Si3Mo (space group Immm), (010) surface; ML-r2SCAN; E_vac − EF: 4.54 eV
Na4GeO4 (space group P-1), interstitial H, in the growth that favours it most; ML-r²SCAN with HSE06 band edges (remark: further charges may be stable); formation energy (EF = Eg/2): 0.44 eV
triclinic CsBaMgTlBiF11 (space group P-1); ML-r2SCAN; compression modulus: 44.9 GPa
monoclinic CsKPtH2 (space group P2_1/c), neutral vacancy on the K sublattice, K-rich; ML-r²SCAN+rVV10; defect formation enthalpy ΔHf: 1.84 eV
hexagonal CdS (10-10) on a HgCdO2 (100) substrate; ML-r²SCAN+rVV10 with HSE06 band edges; valence band offset Ev(CdS) − Ev(HgCdO2): 0.15 eV
Y6Zn23 (space group Fm-3m); ML-r2SCAN (remark: without LO-TO splitting); highest Γ-point phonon frequency: 227 cm-1
cubic Cs3RhO3 (space group F-43m); ML-r2SCAN; CBM effective mass: 7.6 m0
orthorhombic ZrIn (space group Cmcm); ML-r2SCAN (remark: without LO-TO splitting); highest Γ-point phonon frequency: 201 cm-1
Ru2Si on a β-Ga2O3 (100) substrate; ML-r2SCAN; γ_int: 1.75 J/m^2
SrSnO3/BaxCa1−xSnO3 (x = 0.5) heterostructure, pseudomorphic on KTaO3(001); an ML model of a dielectric-dependent hybrid + spin-orbit coupling (remark: this method failed a lab check); conduction band offset Ec(Ba0.5Ca0.5SnO3) − Ec(SrSnO3): -0.29 eV
a-Si0.83B0.17O0.426N0.993; ML-r²SCAN with HSE06's shift (remark: a learned potential made the glass; this method failed a lab check); estimated Tauc band gap: 4.71 eV
orthorhombic BaMgGeO4 (space group Pnma), (010) surface; an ML model of the study of adsorption in HSE06+D4 (starting from r²SCAN's structures); energy of adsorption of OH from the D4-corrected HSE06 hybrid functional: 1.30 eV